ML estimates for real and hypothetical materials (not calculations).

compound  symmetry  case  theory  work function [eV]
Mg2GeBC  P-43m  (210) surface  ML-DFT (r2SCAN)  3.80
TiAgRu2  Fm-3m  (111) surface  ML-DFT (PBEsol)  4.36
tetragonal Sc-Ru-Sn compound Sc4Ru3Sn (103)  P4/mmm, No. 123  -  ML-DFT (r2SCAN)  3.90
tetragonal Au4Cu2O (gold copper oxide)  I4/mmm, No. 139  (112) surface plane  ML-DFT (r2SCAN)  5.31